Estimates for ideal, clean interfaces

* Pa-3 CuS2(110) on Fd-3m Ge(100): ML-r2SCAN+rVV10 (remark: this method failed a lab check: work of separation) work per unit area to separate the interface into two free surfaces 1.25 J/m2
* YMg(100) grown on YSb(100): ML-r2SCAN+rVV10 work per unit area to separate the interface into two free surfaces 1.54 J/m2
* LaGa₂(0001) grown on TbHg(110): ML-r2SCAN+rVV10 work per unit area to separate the interface into two free surfaces 2.11 J/m2
* ScPt₃(100) grown on LuS(100): ML-r2SCAN+rVV10 work per unit area to separate the interface into two free surfaces 3.82 J/m2
* V₃B₄(110) grown on Pd₃Sn(100): ML-r2SCAN+rVV10 work per unit area to separate the interface into two free surfaces 3.78 J/m2
* ThRh₃(100) grown on InSe(0001) (P6₃/mmc): ML-r2SCAN+rVV10 (remark: this method failed a lab check: work of separation) work per unit area to separate the interface into two free surfaces 2 J/m2
* WC(101̄0) grown on NbRuSb(110): ML-r2SCAN+rVV10 (remark: this method failed a lab check: work of separation) work per unit area to separate the interface into two free surfaces 3.88 J/m2
* FeCo(110) grown on YP(100): ML-r2SCAN+rVV10 work per unit area to separate the interface into two free surfaces 2.35 J/m2
* Zr₅Te₄(110) grown on ZrMo₂(100): ML-r2SCAN+rVV10 work per unit area to separate the interface into two free surfaces 2.17 J/m2
* CuGaO₂(112̄0) grown on Bi₂O₂Te(101): ML-r2SCAN+rVV10 work per unit area to separate the interface into two free surfaces 0.83 J/m2
* HfN(100) grown on Nb₃Ge(100): ML-r2SCAN+rVV10 work per unit area to separate the interface into two free surfaces 2.77 J/m2
* AuSn₄(001) grown on α-W(110): ML-r2SCAN+rVV10 work per unit area to separate the interface into two free surfaces 2.71 J/m2
* film of TiAl(101) on Mo-terminated rhombohedral MoB2-type MoB₂(0001): ML-r2SCAN+rVV10 (remark: this method has passed no lab check, and failed one on pairs that react) reversible work per unit area to separate the interface into two free surfaces 4.27 J/m2
* Sb(0001) grown on Zr₂Se(010): ML-r2SCAN+rVV10 work per unit area to separate the interface into two free surfaces 1.53 J/m2
* Zr₃Si(100) grown on Cu₃Sn(001): ML-r2SCAN+rVV10 work per unit area to separate the interface into two free surfaces 2.78 J/m2
* Pnma SrSnO3(010) on Fm-3m LiBr(100): ML-r2SCAN+rVV10 work per unit area to separate the interface into two free surfaces 1.11 J/m2
* P4/mmm FePd(101) on Fm-3m LiF(100): ML-r2SCAN+rVV10 (remark: this method failed a lab check: work of separation) work per unit area to separate the interface into two free surfaces 0.38 J/m2
* Mg(0001) grown on HfB₂(0001): ML-r2SCAN+rVV10 work per unit area to separate the interface into two free surfaces 4.03 J/m2
* FeAl₆(100) grown on MgF₂(110): ML-r2SCAN+rVV10 (remark: this method failed a lab check: work of separation) work per unit area to separate the interface into two free surfaces 0.72 J/m2
* Cr₅B₃(101) grown on MgGeN₂(010): ML-r2SCAN+rVV10 (remark: this method failed a lab check: work of separation) work per unit area to separate the interface into two free surfaces 3.29 J/m2
* Ru(0001) grown on TaGe₂(101̄1): ML-r2SCAN+rVV10 work per unit area to separate the interface into two free surfaces 4.03 J/m2
* Ta₂C(011̄1) grown on OsSb₂(010): ML-r2SCAN+rVV10 (remark: this method failed a lab check: work of separation) work per unit area to separate the interface into two free surfaces 2.15 J/m2
* Pt₂Ge(112̄1) grown on Ni(100): ML-r2SCAN+rVV10 work per unit area to separate the interface into two free surfaces 3.7 J/m2
* Pnma LaLuO3(100) on I4mm BaSrTi2O6(100) [perovskite (110)]: ML-r2SCAN+rVV10 work per unit area to separate the interface into two free surfaces 2.67 J/m2